Machine-learning estimates, not calculations

ML-r²SCAN+rVV10 run on rhombohedral Ti5Al2C3 (0001)/tetragonal CuGaS2 (101) (remark: this method failed a lab check: work of separation) finished: work of separation = 3.21 J/m²